# Output of a DFT surrogate for possibly hypothetical materials (not first-principles results)

Task: estimate the ML-r²SCAN result for ZrRu2O7 (Cmmm).
Answer: summed IR intensity ΣI_IR 24974 km/mol

Task: estimate the ML-r2SCAN+rVV10 and r2SCAN result for hexagonal Er2Cs3H9 (No. 194).
Answer: summed IR intensity ΣI_IR 21726 km/mol

Task: estimate the ML-r2SCAN+rVV10 and r2SCAN result for trigonal Cd2BaSb2 (No. 164).
Answer: summed IR intensity ΣI_IR 1017 km/mol

Task: estimate the ML-r²SCAN result for SrCsTeF (P4/nmm).
Answer: summed IR intensity ΣI_IR 630 km/mol

Task: estimate the ML-r²SCAN result for monoclinic Zn2CaO3 (No. 9).
Answer: summed IR intensity ΣI_IR 3265 km/mol

Q: What does ML-r2SCAN+rVV10 and r2SCAN give for cubic Ba6N2Te3 (No. 225)?
A: The summed IR intensity ΣI_IR is 7801 km/mol.

Q: What does ML-r²SCAN give for V4Sn2TeO17 (C2/c)?
A: The summed IR intensity ΣI_IR is 24335 km/mol.

Task: estimate the ML-r2SCAN+rVV10 and r2SCAN result for monoclinic Bi4SeS5 (No. 12).
Answer: summed IR intensity ΣI_IR 9597 km/mol

Task: estimate the ML-PBEsol+U result for monoclinic NiGeO3 (No. 5).
Answer: summed IR intensity ΣI_IR 2912 km/mol

Q: What does ML-r2SCAN+U and HSE06 give for spinel cobalt rhodium oxide?
A: The summed IR intensity ΣI_IR is 4144 km/mol.

Q: What does ML-r2SCAN+rVV10 and r2SCAN give for Be3Te2Se (Cc)?
A: The summed IR intensity ΣI_IR is 2234 km/mol.

Q: What does ML-r2SCAN+rVV10 and r2SCAN give for monoclinic NiB2F8 (No. 15)?
A: The summed IR intensity ΣI_IR is 4031 km/mol.

Q: What does ML-r2SCAN+rVV10 and r2SCAN give for cubic tripotassium arsenide (K3As) (No. 225)?
A: The summed IR intensity ΣI_IR is 524 km/mol.

Q: What does ML-r2SCAN+U and HSE06 give for triclinic V2MnTe2O10 (No. 2)?
A: The summed IR intensity ΣI_IR is 18401 km/mol.

Q: What does ML-r2SCAN and HSE06 give for monoclinic Fe2Mn2Ba4S2OF14 (No. 4)?
A: The summed IR intensity ΣI_IR is 7574 km/mol.

Q: What does ML-r²SCAN give for C8H13ClN2O4Pd (P21/m)?
A: The summed IR intensity ΣI_IR is 5392 km/mol.

Task: estimate the ML-r²SCAN result for trigonal Zr8Hf4Ca3Ba9O36 (No. 164).
Answer: summed IR intensity ΣI_IR 48618 km/mol

Q: What does ML-PBEsol+U give for orthorhombic CaAs4 (No. 62)?
A: The summed IR intensity ΣI_IR is 677 km/mol.

Q: What does ML-r²SCAN give for rhombohedral Ta2CaRa4B6O19 (No. 148)?
A: The summed IR intensity ΣI_IR is 27268 km/mol.

Task: estimate the ML-r²SCAN result for tetragonal CuLi5O2S (No. 123).
Answer: summed IR intensity ΣI_IR 3915 km/mol

Task: estimate the ML-r2SCAN+U and HSE06 result for monoclinic CoSrSbO5 (No. 15).
Answer: summed IR intensity ΣI_IR 6642 km/mol

Q: What does ML-r2SCAN+U and HSE06 give for hexagonal sodium cobalt oxide (NaCoO2) (No. 194)?
A: The summed IR intensity ΣI_IR is 1640 km/mol.

Q: What does ML-r²SCAN give for monoclinic BiScMgCaO5 (No. 12)?
A: The summed IR intensity ΣI_IR is 7956 km/mol.

Task: estimate the ML-r2SCAN+U and HSE06 result for tetragonal magnesium cobaltite (MgCo2O4) (No. 141).
Answer: summed IR intensity ΣI_IR 3899 km/mol